Surrogate-model predictions for materials that may not exist (not simulated directly):

amorphous silicon aluminum oxide (Si0.84Al0.16O1.92)
functional: ML-r2SCAN meta-GGA
remark: a learned potential made the glass
predicted gap with tail states: 5.05 eV

amorphous SbSe9
functional: ML-HSE06 hybrid DFT
remark: a learned potential made the glass
predicted gap without tail states: 1.87 eV

amorphous SiSrON (25.5 at.% Si, 17 at.% Sr, 36.8 at.% O and 20.7 at.% N)
functional: ML-HSE06 hybrid DFT
remark: a learned potential made the glass
predicted gap with tail states: 3.99 eV

amorphous GaMgON (27.4 at.% Ga, 19 at.% Mg, 40.8 at.% O and 12.9 at.% N)
functional: ML-HSE06 hybrid DFT
remark: a learned potential made the glass
predicted gap with tail states: 3.29 eV